# Predictions of a model fitted to DFT for real and hypothetical materials (not first-principles results)

According to ML-r2SCAN, with HSE06's ε∞, GaNd3O6 (space group No. 36) has an ε(0) of 14.0.
According to ML-r²SCAN, BaCa2TaO5 (space group Immm) has a predicted bandgap energy of 0.00 eV.
At the ML-r2SCAN with HSE06 band edges level, the RhBi/GaAs(001) interface (remark: this method failed a lab check) shows an electron Schottky barrier of 0.76 eV.
At the ML-r²SCAN level, Ag2AuBa8Ir (space group No. 129) shows a free-carrier plasma frequency of 2.01 eV.
According to ML-r2SCAN+rVV10, Ga2SSe2 (space group No. 109) (remark: without LO-TO splitting) has a top zone-centre optical mode of 381 cm-1.
According to ML-r2SCAN on a learned potential's paths, oxygen vacancy (V_O) diffusion in MnO6Sc3 (space group No. 146) (path: the easiest) has a migration energy of 0.91 eV.
At the ML-r2SCAN+rVV10 level, amorphous Si73Hf25Bi2 oxide (remark: a learned potential made the glass) shows a formation energy per atom of -3.10 eV per atom.
At the ML-r²SCAN level, AcCa6Ga4LaO15 (space group No. 9) shows a high-frequency dielectric constant of 3.65.
According to ML-r2SCAN+U, Cu19O15Sr3Zr (space group No. 1) (remark: without LO-TO splitting) has a top zone-centre optical mode of 707 cm-1.
According to ML-r2SCAN+U, FeO12P3SnTi (space group No. 161) has a predicted bandgap energy of 1.32 eV.
According to ML-r2SCAN and PBEsol+U, MnCr2S4 (space group C2/m) has a high-frequency dielectric constant of 11.4.
At the ML-r²SCAN level, the S4SiTh(100) surface (space group No. 141) (from the bulk band edges) shows a VBM depth below vacuum of 6.59 eV.
According to ML-HSE, Br3Cl3CrCs2Li (space group No. 12) has a predicted bandgap energy of 3.37 eV.
At the ML-r²SCAN level, the Al4P6SiZn(110) surface (space group No. 122) shows a VBM depth below vacuum of 5.89 eV.
At the ML-r2SCAN+rVV10 with HSE06 band edges level, AgAlO2(10-10)/monoclinic BiVO4(010) shows a valence band offset of the film with respect to the substrate of 1.02 eV.
At the ML-r²SCAN level, the Au2Fe3(211) surface (space group No. 139) shows a γ_surf of 1.60 J/m².